Estimated by a model fitted to DFT

## cubic ZrIr3(100) on hexagonal NbSe2(0001)
ML-predicted r2SCAN+rVV10 results
work of separation per unit area: 2.48 J/m^2

## monoclinic Pt3Si(11-1) on bcc Nb(100)
ML-predicted r2SCAN+rVV10 results
work of separation per unit area: 4.71 J/m^2

## hexagonal Ru7B3(10-10) on cubic LaSn3(100)
ML-predicted r2SCAN+rVV10 results
work of separation per unit area: 3.1 J/m^2

## CsCl-type NdCd(111) on rhombohedral ScCl3(0001)
ML-predicted r2SCAN+rVV10 results
remark: this method failed a lab check: work of separation
work of separation per unit area: 0.58 J/m^2

## cubic FeSi(110) on tetragonal MgF2(100)
ML-predicted r2SCAN+rVV10 results
work of separation per unit area: 0.38 J/m^2

## CuPd(110) on top of CuAl2-type Ni2B(101)
ML-predicted r2SCAN+rVV10 results
remark: this method has passed no lab check, and failed one on pairs that react
interface separation energy: 3.84 J/m^2

## hexagonal Nb3S4(10-10) on CsCl-type NdCd(100)
ML-predicted r2SCAN+rVV10 results
work of separation per unit area: 2.25 J/m^2

## Fm-3m NdS(100) on Fm-3m Rb2Se(111)
ML-predicted r2SCAN+rVV10 results
remark: this method failed a lab check: work of separation
work of separation per unit area: 0.31 J/m^2

## MoSi2-type OsAl2(001) on perovskite YScO3(110)
ML-predicted r2SCAN+rVV10 results
work of separation per unit area: 1.61 J/m^2

## orthorhombic Cu3Sn(100) on rhombohedral Pt3Te4(0001)
ML-predicted r2SCAN+rVV10 results
work of separation per unit area: 0.8 J/m^2

## Au(001) on top of Zr-ended aluminium diboride-type ZrB2(0001)
ML-predicted r2SCAN+rVV10 results
remark: this method has passed no lab check, and failed one on pairs that react
interface separation energy: 4.3 J/m^2

## P42/mnm MgF2(101) on P-3m1 SrMg2As2(10-11)
ML-predicted r2SCAN+rVV10 results
work of separation per unit area: 0.6 J/m^2

## tetragonal Ba2Nb5O9(001) on cubic Laves phase HfMo2(110)
ML-predicted r2SCAN+rVV10 results
work of separation per unit area: 2.69 J/m^2

## hexagonal Mg(10-10) on cubic PtAl(110)
ML-predicted r2SCAN+rVV10 results
work of separation per unit area: 2.59 J/m^2

## orthorhombic YSi(111) on cubic ZrRh3(100)
ML-predicted r2SCAN+rVV10 results
work of separation per unit area: 4.17 J/m^2

## P63/mcm Y5Ge3(0001) on Fm-3m Pd(111)
ML-predicted r2SCAN+rVV10 results
work of separation per unit area: 3.72 J/m^2